{"formula": "1L PbI₂ supported on Bi(0001)", "xc": "ML-r2SCAN+rVV10", "unrelaxed work of separation [J/m²]": 0.2}
{"formula": "Ni₆Mo₂As₂O₁₇", "sg": "No. 155", "xc": "ML-r2SCAN+U+rVV10", "shear modulus [GPa]": 54}
{"formula": "thallium cadmium zinc selenide (Tl₂Cd₂₇Zn₆Se₃₅)", "sg": "No. 1", "xc": "ML-r2SCANh", "formation energy [eV per atom]": -0.8}
{"formula": "Ag2ZnGeSe4", "sg": "I-42m", "case": "(001) surface", "xc": "ML-r2SCAN+rVV10", "surface energy [J/m²]": 0.4}
{"formula": "intermetallic HfNiCuAl", "sg": "No. 187", "case": "aluminum–nickel anti-site defect pair, charge: 0", "xc": "ML-r²SCAN", "energy to exchange two nearby atoms [eV]": 1.5}
{"formula": "intermetallic Pd₂PtAl₆", "sg": "No. 156", "xc": "ML-r²SCAN", "predicted band gap [eV]": 0.0}
{"formula": "Sr₆P₂NBr₃", "sg": "No. 12", "xc": "ML-r2SCAN+rVV10", "predicted band gap [eV]": 1.9}
{"formula": "SmZn2PN4", "sg": "P3121", "case": "(10-10) surface", "xc": "ML-r²SCAN", "remark": "4f levels left out", "ionization potential [eV]": 4.0}
{"formula": "beryllium hafnium oxide (Be₃Hf₂O₇)", "sg": "No. 113", "xc": "ML-r²SCAN", "hole mass [m_e]": 3.0}
{"formula": "lanthanum copper tin sulfide (La₃CuSnS₇)", "sg": "No. 215", "case": "(110) surface, from the bulk band edges", "xc": "ML-r²SCAN", "ionization potential [eV]": 5.0}
{"formula": "RbMnO₄ (rubidium permanganate)", "sg": "No. 14", "xc": "ML-r2SCAN+rVV10", "predicted band gap [eV]": 2.2}
{"formula": "Ni2CoSb", "sg": "P4/mmm", "xc": "ML-r²SCAN", "predicted band gap [eV]": 0.0}
{"formula": "magnesium zinc telluride (MgZnTe₂)", "sg": "No. 160", "xc": "ML-r2SCAN+rVV10", "hole mass [m_e]": 0.7}
{"formula": "CaAuZrTi2", "sg": "I-4m2", "xc": "ML-r²SCAN", "bulk modulus [GPa]": 77}
{"formula": "Ca2SnO3", "sg": "Imm2", "xc": "ML-r²SCAN", "electronic permittivity": 5.1}
{"formula": "intermetallic SrNi₄Al₈", "sg": "No. 139", "case": "aluminum–nickel anti-site defect pair, charge: 0", "xc": "ML-r²SCAN", "energy to exchange two nearby atoms [eV]": 1.1}